Estimated by a model fitted to DFT

ML-r²SCAN+rVV10 run on I41/amd YSi2(101) on Pbcn MgNb2O6(100) (remark: this method failed a lab check: work of separation) finished: interface separation energy = 1.65 J/m²
ML-r²SCAN+rVV10 run on NaI(100)/Sr4As2O(001) stack finished: interface separation energy = 0.35 J/m²